Compound; Symmetry; System; Method; Remark; Result
Mg₂Ge₂SbAs₃; C2; -; ML-DFT (r2SCAN); -; shear modulus G 27 GPa
amorphous Si32Al31Ta28Y9 oxide; -; -; an ML model of a learned potential; -; density 4.2 g cm⁻³
Sr4PtPd3; Pmm2; -; ML-DFT (r2SCAN); -; intraband plasma frequency 2.0 eV
AgZnAsS₃(110) slab; P4̄3m; from the bulk band edges; ML-DFT (r2SCAN); -; ionisation energy 6.0 eV
BaIr6B4; P6/mmm; -; ML-DFT (r2SCAN); -; electron-phonon resistivity at 300 K 16 μΩ cm
Ta₅NbCo₄Ni₂; P4̄3n; -; ML-DFT (r2SCAN); -; intraband plasma frequency 2.1 eV
Sr₂Mg₂Zn₃; C2/m; -; ML-DFT (r2SCAN); -; intraband plasma frequency 4.2 eV
stack of two AgBiP₂Pd₆ monolayers; -; -; ML-r2SCAN+rVV10; this method failed a lab check; work of separation 0.51 J m-2
Mn₆CoZn(100) slab; P4/mmm; -; ML-RPBE; -; N adsorption energy (RPBE) -1.3 eV
Nb2Se3 on 3C-SiC(110); -; -; ML-r2SCAN with HSE06 band edges; this method failed a lab check; Schottky barrier height for electrons 0.4 eV
MgTaSb2O7; P21/c; -; ML-HSEsol; -; estimated VBM–CBM gap 2.9 eV
ZnGa₂SiAs₄; I4̄2m; Sc substitutional on Ga; ML-DD-RSH-CAM; further charges may be stable; charge-state transition level (+/0) referenced to the VBM 0.0 eV
Mn; P4₁32; isolated Ru impurity; ML-DFT (r2SCAN); -; solution enthalpy referenced to the pure solute element -0.6 eV
1L WSe₂–Sm₀.₇Si₀.₃O₁.₂₂La₀.₅₂ interface; -; -; ML-r2SCAN with hybrid band edges; "a learned potential made the glass; this method failed a lab check; 4f levels left out"; CBO (Sm₀.₇Si₀.₃O₁.₂₂La₀.₅₂ minus WSe₂) 2.5 eV
Hf3Ti5Al15InRu24; C2; -; ML-DFT (r2SCAN); -; shear modulus G 117 GPa
Dy5Nb3N8; R-3m; -; ML-DFT (r2SCAN); -; compression modulus 226 GPa
La₂PdS(101̄4) slab; R3̄m; -; ML-DFT (r2SCAN); -; surface formation energy 0.7 J m-2
Eu5Mg3Zn2As5F5; C2221; at 300 K; ML-DFT (r2SCAN); -; lattice thermal conductivity without isotope scattering 2.1 W/(m·K)
fluorite CaF₂ (111) on hexagonal ScAl₃C₃ (101̄4); -; -; ML-r2SCAN+rVV10 with HSE06 band edges; -; band offset VBM(CaF₂) − VBM(ScAl₃C₃) -6.4 eV
Mn₃RhN(113) slab; Amm2; -; ML-DFT (r2SCAN); -; sulfur adsorption energy calculated with the r²SCAN functional -2.3 eV
KNiNO₆; P312; -; ML-DD-RSH-CAM with spin-orbit coupling; -; estimated VBM–CBM gap 5.1 eV
stack with a mixed oxide of silver (50%) and phosphorus (50%) between amorphous SiO₂ and amorphous HfO₂; -; -; ML-DFT (r2SCAN); "a learned potential made the glass; this method failed a lab check; the HfO2 is largely crystalline"; shift in threshold voltage -0.86 V
MgVPd₄; P4/mmm; -; ML-DFT (r2SCAN); -; compression modulus 145 GPa
non-crystalline Fe₈₈Zr₉Ni₃; -; -; ML-DFT (r2SCAN); "a learned potential made the glass; the modulus is about 15% above a fully relaxed glass's"; elastic modulus (E) 135 GPa
orthorhombic Na₂S₅ (110) on hexagonal TlInS₂ (0001); -; -; ML-r2SCAN+rVV10 with HSE06 band edges; -; band offset VBM(Na₂S₅) − VBM(TlInS₂) -1.1 eV
1L MoSe₂–SnO₂ interface; -; -; ML-r2SCAN with hybrid band edges; "a learned potential made the glass; this method failed a lab check"; CBO (SnO₂ minus MoSe₂) -1.8 eV
IrSbTe; P213; Rh on Te's site, in the growth that favours it most; ML-r2SCAN with HSE06 band edges; further charges may be stable; formation energy with the Fermi level at midgap 2.4 eV
Cu₂CoScO₅(311̄) slab; C2/c; -; ML-r2SCAN+U+rVV10; -; ionisation energy 5.6 eV
tetragonal TiAl₃ (112)/cubic Ge (110); -; -; ML-r2SCAN+rVV10 with HSE06 band edges; this method failed a lab check; Schottky barrier height for electrons 0.6 eV
Pt5Si4Cd; P4/mmm; (105) surface; ML-DFT (LDA); -; E_vac − EF 5.1 eV
bilayer CrSe2O5(OH); -; -; ML-r2SCAN+rVV10; this method failed a lab check; work of separation 0.41 J m-2
stack with a mixed oxide of holmium (75%) and uranium (25%) between amorphous SiO₂ and amorphous HfO₂; -; -; ML-DFT (r2SCAN); "a learned potential made the glass; this method failed a lab check; the HfO2 is largely crystalline"; shift in threshold voltage -0.23 V